Calculated results with some random noise added

Crystal  Symmetry  System  Method  Remark  Result
α-Al₂O₃  -  C_{Al}-N_{O} complex  approximate hybrid DFT (HSE06)  -  pairing energy for (C_{Al}–N_{O}) (q = -2) from C_{Al} (q = -1) + N_{O} (q = -1) (positive if bound) 2.13 eV
bixbyite In₂O₃  #206  C_{O}-Ga_{In} complex  approximate hybrid DFT (HSE06)  C_O–Ga_In(+6) may not be converged; C_O(+6) may not be converged  pairing energy for (C_{O}–Ga_{In}) (q = +6) from C_{O} (q = +6) + Ga_{In} (q = 0) (positive if bound) 1.49 eV
GaN  -  Al_{Ga}-C_{N} complex  approximate hybrid DFT (HSE06)  -  pairing energy for neutral defects (positive if bound) 0.19 eV
4H-SiC  P63mc  O on C's site next to interstitial O  approximate hybrid DFT (HSE06)  -  pairing energy for Fermi level in the middle of the gap (positive if bound) 3.65 eV
monoclinic ZrO2  P21/c  Sc on Zr's site next to Si on Zr's site  approximate hybrid DFT (HSE06)  -  pairing energy for (Sc_{Zr}–Si_{Zr}) (q = 0) from Sc_{Zr} (q = -1) + Si_{Zr} (q = +1) (positive if bound) 0.38 eV
monoclinic HfO2  P21/c  Ti on Hf's site next to Y on Hf's site  approximate hybrid DFT (HSE06)  the host may rearrange around Ti_Hf–Y_Hf(+1)  pairing energy for (Ti_{Hf}–Y_{Hf}) (q = +1) from Ti_{Hf} (q = +1) + Y_{Hf} (q = 0) (positive if bound) 0.09 eV
monoclinic Ga₂O₃  -  Ge_{Ga}-V_{O} complex  approximate hybrid DFT (HSE06)  -  pairing energy for (Ge_{Ga}–V_{O}) (q = +1) from Ge_{Ga} (q = +1) + V_{O} (q = 0) (positive if bound) 0.76 eV